Estimated by a model fitted to DFT

surrogate r²SCAN+rVV10 run on cubic PbSe (100) deposited on half-Heusler HoNiSb (110) finished: interface separation energy = 1.2 J/m^2
surrogate r²SCAN+rVV10 run on R-3m BaNiF6(11-20) on P42/nmc ZrO2(101) finished: interface separation energy = 0.78 J/m^2